Surrogate-model predictions

compound	symmetry	system	method	remark	result
cubic Y2O3	Ia-3	nearest-neighbor pair of a Mg_Y substitution and gallium replacing an oxygen atom	estimated HSE06	shallow levels aren't counted	+4/+2 level below the conduction band minimum 3.58 eV
3C-SiC	-	Cr_i interstitial beside bismuth on the carbon site	surrogate HSE06	shallow levels aren't counted	charge transition level (+3/+2) below the conduction band minimum 1.65 eV
wurtzite AlN	P63mc	nearest-neighbor pair of substitutional Mn on the Al sublattice and Li substituting for Al	ML-HSE06	shallow levels aren't counted	distance of the +2/+1 level below the conduction band 5.45 eV
α-Al2O3	R-3c	Zr_Al-Ni_i pair	ML-estimated HSE06	shallow levels aren't counted	+2/+1 thermodynamic level below the CBM 4.58 eV